Estimates for ideal, clean interfaces

Crystal & Functional & Remark & Result \\
\hline
tetragonal LaOF (001) on a tetragonal SrO$_{2}$ (001) substrate & estimated r²SCAN+rVV10 & - & work of separation (WoS) 0.81 J/m^2 \\
cubic LaSe (100) on a CsCl-type ThTe (100) substrate & estimated r²SCAN+rVV10 & - & work of separation (WoS) 1.52 J/m^2 \\
Cu$_{2}$O (111)–Cu$_{3}$Au (111) interface & estimated r²SCAN+rVV10 & this method failed a lab check: a work of adhesion's change between two substrates & interfacial cleavage energy 1.88 J/m^2 \\
hexagonal ScTe (10$\bar{1}$0) on a cubic GaAs (111)B substrate & estimated r²SCAN+rVV10 & this method failed a lab check: work of separation & work of separation (WoS) 0.78 J/m^2 \\
tetragonal Ti$_{2}$N (210) on a rhombohedral Sb$_{2}$Te$_{2}$Se (0001) substrate & estimated r²SCAN+rVV10 & this method failed a lab check: work of separation & work of separation (WoS) 2.39 J/m^2 \\
hexagonal BeO (10$\bar{1}$0) on a β-BeO$_{2}$H$_{2}$ (011) substrate & estimated r²SCAN+rVV10 & - & work of separation (WoS) 1.02 J/m^2 \\
bcc Nb (110) on a trigonal MgCl$_{2}$ (0001) substrate & estimated r²SCAN+rVV10 & this method failed a lab check: work of separation & work of separation (WoS) 0.23 J/m^2 \\
Pm-3m YbIn(111) on Pnnm OsP2(010) & estimated r²SCAN+rVV10 & this method failed a lab check: work of separation & work of separation (WoS) 2.28 J/m^2 \\
C2/c Cu6Sn5(001) on C2/m TaSb2(20-1) & estimated r²SCAN+rVV10 & - & work of separation (WoS) 1.39 J/m^2 \\
rhombohedral ZnSnO$_{3}$ (11$\bar{2}$0) on an α-SrTa$_{2}$O$_{6}$ (100) substrate & estimated r²SCAN+rVV10 & - & work of separation (WoS) 1.57 J/m^2 \\
tetragonal Fe$_{2}$B (101) on a hcp Lu (10$\bar{1}$0) substrate & estimated r²SCAN+rVV10 & - & work of separation (WoS) 3.79 J/m^2 \\
perovskite CaSnO$_{3}$ (010) on a cubic SrF$_{2}$ (110) substrate & estimated r²SCAN+rVV10 & - & work of separation (WoS) 0.93 J/m^2 \\
monoclinic NbSe$_{3}$ (001) on a fcc Ni (100) substrate & estimated r²SCAN+rVV10 & - & work of separation (WoS) 2.45 J/m^2 \\
Pm-3m ErMg(100) on P63/mmc Re(10-10) & estimated r²SCAN+rVV10 & - & work of separation (WoS) 3.63 J/m^2 \\
Pm-3m NiAl(110) on P4mm BaTiO3(100) & estimated r²SCAN+rVV10 & this method failed a lab check: work of separation & work of separation (WoS) 1.81 J/m^2 \\
trigonal Sb$_{2}$Te (0001) on a rhombohedral RbLaO$_{2}$ (0001) substrate & estimated r²SCAN+rVV10 & this method failed a lab check: work of separation & work of separation (WoS) 0.3 J/m^2 \\
Pm-3n Nb3Sn(100) on Fm-3m TbN(100) & estimated r²SCAN+rVV10 & this method failed a lab check: work of separation & work of separation (WoS) 2.54 J/m^2 \\
A15 Nb$_{3}$Au (110) on a tetragonal CuGaTe$_{2}$ (110) substrate & estimated r²SCAN+rVV10 & this method failed a lab check: work of separation & work of separation (WoS) 2.62 J/m^2 \\
anti-ThCr2Si2-type La$_{2}$BiO$_{2}$ (101) on an orthorhombic CrB (010) substrate & estimated r²SCAN+rVV10 & - & work of separation (WoS) 2.02 J/m^2 \\
CsCl-type LiTl (110) on an orthorhombic RuAs$_{2}$ (010) substrate & estimated r²SCAN+rVV10 & this method failed a lab check: work of separation & work of separation (WoS) 1.4 J/m^2 \\
cubic TmMg (100) on a tetragonal CuAu (110) substrate & estimated r²SCAN+rVV10 & - & work of separation (WoS) 3.28 J/m^2 \\
tetragonal Ba$_{2}$ZnN$_{2}$ (001) on a cubic NaF (100) substrate & estimated r²SCAN+rVV10 & - & work of separation (WoS) 0.36 J/m^2 \\
tetragonal RbAlF$_{4}$ (100) on a hexagonal ZnO (10$\bar{1}$0) substrate & estimated r²SCAN+rVV10 & - & work of separation (WoS) 0.83 J/m^2 \\
fcc Pt (100) on a cubic CrN (100) substrate & estimated r²SCAN+rVV10 & this method failed a lab check: work of separation & work of separation (WoS) 2.51 J/m^2 \\